Machine-learning estimates, not calculations

Within ML-estimated r2SCAN+rVV10, R-3m Ti5Al2C3(0001) on Cmcm ZrTe5(010) is found to have a work of separation of 2.32 J m⁻².

hexagonal Ba4Ta2O9(0001) on a 6H SiC(0001)B substrate was studied in ML-estimated r2SCAN+rVV10, where its work of separation equals 1.95 J m⁻².

Fm-3m Rh(100) on Pm-3m TbZn(111) was studied in ML-estimated r2SCAN+rVV10, where its work of separation equals 4.53 J m⁻².

Pm-3m ZrRu(110) on P-4m2 InGaAs2(112) [zincblende (110)] was studied in ML-estimated r2SCAN+rVV10 (remark: this method failed a lab check: work of separation), where its work of separation equals 2.59 J m⁻².

cubic ZrB12(111) on a hexagonal AlB2(0001) substrate was studied in ML-estimated r2SCAN+rVV10, where its work of separation equals 4.85 J m⁻².

Within ML-estimated r2SCAN+rVV10, cubic TiN(100) on a δ-ZnCl2(010) substrate (remark: this method failed a lab check: work of separation) is found to have a work of separation of 0.69 J m⁻².

TiN(001) on an andalusite-type Al2SiO5(001) substrate was studied in ML-estimated r2SCAN+rVV10 (remark: this method failed a lab check: a work of adhesion's change between two substrates), where its work of separation equals 0.91 J m⁻².

Within ML-estimated r2SCAN+rVV10, Fm-3m LaTe(100) on P-3m1 SnSe2(0001) (remark: this method failed a lab check: work of separation) is found to have a work of separation of 1.54 J m⁻².

Within ML-estimated r2SCAN+rVV10, Cmcm NiB(010) on Pnma MoGe2(101) is found to have a work of separation of 2.84 J m⁻².

tetragonal NbTe4(110) on a tetragonal BaAu2O4(112) substrate was studied in ML-estimated r2SCAN+rVV10 (remark: this method failed a lab check: work of separation), where its work of separation equals 1.54 J m⁻².

B2 TiRe(100) on a cubic AuZn(110) substrate was studied in ML-estimated r2SCAN+rVV10, where its work of separation equals 3.48 J m⁻².

Cmcm CrB(111) on P63/mmc Li3As(10-10) was studied in ML-estimated r2SCAN+rVV10 (remark: this method failed a lab check: work of separation), where its work of separation equals 1.31 J m⁻².

Pnnm CuSe2(001) on P63mc ZnO(10-10) was studied in ML-estimated r2SCAN+rVV10 (remark: this method failed a lab check: work of separation), where its work of separation equals 0.77 J m⁻².

orthorhombic Cu2SnTe3(010) on a cubic GeTe(100) substrate was studied in ML-estimated r2SCAN+rVV10 (remark: this method failed a lab check: work of separation), where its work of separation equals 0.45 J m⁻².

Within ML-estimated r2SCAN+rVV10, Fm-3m Pd(110) on I4/mmm Dy2O2Te(103) (remark: this method failed a lab check: work of separation) is found to have a work of separation of 1.82 J m⁻².

C15 PrMg2(111) on a cubic HfW2(110) substrate was studied in ML-estimated r2SCAN+rVV10, where its work of separation equals 3.26 J m⁻².

Within ML-estimated r2SCAN+rVV10, orthorhombic SrNbO3(010) on a tetragonal K2MgH4(001) substrate (remark: this method failed a lab check: work of separation) is found to have a work of separation of 1.79 J m⁻².

Within ML-estimated r2SCAN+rVV10, hexagonal Nb2AlC(0001) on a rhombohedral La4Ti3O12(0001) substrate (remark: this method failed a lab check: work of separation) is found to have a work of separation of 1.79 J m⁻².

rhombohedral RbTbS2(0001) on a hexagonal MoTe2(0001) substrate was studied in ML-estimated r2SCAN+rVV10, where its work of separation equals 0.23 J m⁻².

I-42m Ag2ZnSnS4(001) on F-43m ZnS(100) was studied in ML-estimated r2SCAN+rVV10, where its work of separation equals 1.18 J m⁻².

Within ML-estimated r2SCAN+rVV10, monoclinic LaTaO4(001) on a hexagonal Si3N4(10-10) substrate is found to have a work of separation of 2.14 J m⁻².

Within ML-estimated r2SCAN+rVV10, tetragonal BaS3(001) on a tetragonal AgYTe2(001) substrate is found to have a work of separation of 0.93 J m⁻².

Within ML-estimated r2SCAN+rVV10, fcc Al(100) on an antifluorite Na2Te(110) substrate (remark: this method failed a lab check: work of separation) is found to have a work of separation of 0.46 J m⁻².

orthorhombic PtGe(001) on a hexagonal VB2(10-12) substrate was studied in ML-estimated r2SCAN+rVV10, where its work of separation equals 3.32 J m⁻².